Within ML-r²SCAN, the (11-2) surface of BaAl2P2 in P21/m is found to have an E_surf of 0.59 J m-2. amorphous Si29Ge8Te63 was studied in ML-r²SCAN (remark: a learned potential made the glass), where its low-frequency dielectric constant equals 11.8. CrKr2F10 (01-15) in R-3m (from the bulk band edges) was studied in ML-HSE, where its ionization potential (IP) equals 10.31 eV. Within ML-HSE06 + spin-orbit coupling, the InP–In0.6875Al0.1875Ga0.125As0.5P0.5 heterointerface (substrate: AlSb(001)) (remark: this method failed a lab check) is found to have an E_c(In0.6875Al0.1875Ga0.125As0.5P0.5) - E_c(InP) of 0.00 eV. Within ML-r²SCAN, the As_Au + Au_As antisite pair in Ca6Au5As in Immm (charge: 0) is found to have an energy required to interchange two atoms on nearby lattice sites of 0.25 eV. Within ML-r²SCAN, NbTc2Ge in Fm-3m is found to have a plasma frequency of 4.76 eV. Within ML-r²SCAN, Se2SO4F6 in P212121 is found to have a bulk modulus B_0 of 10.1 GPa. Within ML-r²SCAN, amorphous Co71Ni16P8Hf5 (remark: a learned potential made the glass; the modulus is about 15% above a fully relaxed glass's) is found to have a Young's modulus of elasticity of 151 GPa. Within ML-r²SCAN, a film of Os3Ni on a-Al2O3 (remark: a learned potential made the glass; this method failed a lab check) is found to have an effective work function of 4.56 eV. CsTl14Zn8Si7P29 (001) in P-1 was studied in ML-RPBE, where its RPBE adsorption energy of N equals 1.11 eV. Within ML-r2SCAN+rVV10 with HSE06 band edges, MoP(10-10) on a ZnSe(100) substrate (remark: this method failed a lab check) is found to have a Φ_Bn of 1.35 eV. H-terminated diamond(001) with a MgEr overlayer was studied in ML-r²SCAN, where its specific interface energy γ_i equals 1.17 J m-2. amorphous Hf0.94Sc0.06O0.788N0.788 was studied in ML-r²SCAN (remark: a learned potential made the glass), where its low-frequency dielectric constant equals 25.0. Within ML-r2SCAN with hybrid band edges, amorphous Be0.8Si0.2O1.2 on monolayer MoTe2 (remark: a learned potential made the glass; this method failed a lab check) is found to have an E_c(Be0.8Si0.2O1.2) - E_c(MoTe2) of 2.85 eV. Within ML-r2SCAN+rVV10, amorphous Ge40P10Ta13Se37 (remark: a learned potential made the glass) is found to have a formation energy relative to the pure elements of -0.21 eV/atom. ZrFeSnO4 in Imma was studied in ML-HSE, where its estimated band gap equals 2.03 eV.